Surrogate-model predictions

orthorhombic IrGe(001)/orthorhombic HfSi2(021) by estimated r2SCAN+rVV10 => work of separation W_sep 3.02 J/m2
D0a TaNi3(100)/hexagonal Cd(0001) by estimated r2SCAN+rVV10 => work of separation W_sep 2.49 J/m2
Fm-3m Co2FeAl(111) on P21/m PbTi3O7(100) by estimated r2SCAN+rVV10 (remark: this method failed a lab check: work of separation) => work of separation W_sep 1.31 J/m2
orthorhombic Sr3As4(010)/rhombohedral Bi2Te3(0001) by estimated r2SCAN+rVV10 => work of separation W_sep 0.42 J/m2
monoclinic TaAs2(20-1)/orthorhombic Ti9Se2(010) by estimated r2SCAN+rVV10 => work of separation W_sep 2.38 J/m2
fcc Cu(111)/monoclinic Zn2V2O7(021) by estimated r2SCAN+rVV10 (remark: this method failed a lab check: work of separation) => work of separation W_sep 0.91 J/m2
P4/mbm Mo3B2(201) on Fm-3m Rb2Te(110) by estimated r2SCAN+rVV10 (remark: this method failed a lab check: work of separation) => work of separation W_sep 0.95 J/m2
cubic MgAg(110)/hexagonal Ti(10-11) by estimated r2SCAN+rVV10 => work of separation W_sep 2.7 J/m2
zinc-blende ZnTe(110)/monoclinic MnPS3(001) by estimated r2SCAN+rVV10 => work of separation W_sep 0.2 J/m2
Im-3m V(111) on P4/mmm TiAl(001) by estimated r2SCAN+rVV10 => work of separation W_sep 4.24 J/m2
hexagonal NdGa2(10-11)/cubic BaF2(111) by estimated r2SCAN+rVV10 (remark: this method failed a lab check: work of separation) => work of separation W_sep 0.68 J/m2
Fd-3m C(111) on P-3m1 SrMg2Bi2(0001) by estimated r2SCAN+rVV10 => work of separation W_sep 0.41 J/m2
P-6m2 WC(10-10) on Fm-3m Pd(100) by estimated r2SCAN+rVV10 => work of separation W_sep 4.29 J/m2
hexagonal Zr(10-10)/L12 VRh3(100) by estimated r2SCAN+rVV10 => work of separation W_sep 5.08 J/m2
Y(0001) on CaTiO3(001) (orthorhombic perovskite structure) by estimated r2SCAN+rVV10 (remark: this method failed a lab check: a work of adhesion's change between two substrates) => work of separation W_sep 2.24 J/m2
tetragonal Ti5Te4(100)/tetragonal InGaAs2(112) [zincblende (110)] by estimated r2SCAN+rVV10 (remark: this method failed a lab check: work of separation) => work of separation W_sep 0.39 J/m2
tetragonal Ba2SnO4(001)/rhombohedral Ba2BiSbO6(01-12) by estimated r2SCAN+rVV10 => work of separation W_sep 0.84 J/m2
tetragonal NbTe4(110)/cubic RbCl(100) by estimated r2SCAN+rVV10 (remark: this method failed a lab check: work of separation) => work of separation W_sep 0.13 J/m2
Fm-3m Ir(110) on P63/mmc Re(0001) by estimated r2SCAN+rVV10 => work of separation W_sep 5.56 J/m2
CsCl-type SmRh(100)/tetragonal Sr2Nb5O9(001) by estimated r2SCAN+rVV10 => work of separation W_sep 2.27 J/m2
monoclinic TaON(100)/cubic MnO(100) by estimated r2SCAN+rVV10 => work of separation W_sep 0.99 J/m2
rhombohedral NaLuS2(10-14)/PbFCl-type LaSF(101) by estimated r2SCAN+rVV10 => work of separation W_sep 1.07 J/m2
rhombohedral Ni3C(10-14)/tetragonal K2PtCl4(001) by estimated r2SCAN+rVV10 (remark: this method failed a lab check: work of separation) => work of separation W_sep 0.62 J/m2
CeO2(110)/Fe(110) interface by estimated r2SCAN+rVV10 (remark: this method failed a lab check: a work of adhesion's change between two substrates) => work of separation W_sep 1.88 J/m2